Estimated by a model fitted to DFT

* Pm-3m YZn(100) on Pm-3m LaSn3(100): estimated r2SCAN+rVV10 W_sep 2.56 J/m²
* La(001) on BaO-ended BaSnO3(001) (cubic perovskite structure): estimated r2SCAN+rVV10 (remark: this method failed a lab check: a work of adhesion's change between two substrates) W_sep 1.31 J/m²
* Ti2C(111) deposited on IrGe4(0001): estimated r2SCAN+rVV10 W_sep 4.39 J/m²
* TaN(10-10) [P-62m] deposited on BaAl2O4(0001): estimated r2SCAN+rVV10 (remark: this method failed a lab check: work of separation) W_sep 2.8 J/m²
* CuBr(110) deposited on SrTa2O6(001): estimated r2SCAN+rVV10 W_sep 0.32 J/m²
* Sr(10-11) deposited on Ru(10-11): estimated r2SCAN+rVV10 W_sep 2.37 J/m²
* Mo(110) deposited on ZrN(100): estimated r2SCAN+rVV10 W_sep 3.21 J/m²
* ZrGe(001) deposited on TaO2(110): estimated r2SCAN+rVV10 W_sep 1.9 J/m²